# Values estimated by a neural network for real and hypothetical materials (not calculations)

ML-r2SCAN run on monoclinic FeFr₃H₆ [Pc] finished: estimated energy band gap = 1.21 eV
ML-r²SCAN+rVV10 run on MnBi(101̄0)/B₆P(101̄1) junction (remark: this method failed a lab check) finished: work of separation W_sep = 1.97 J m-2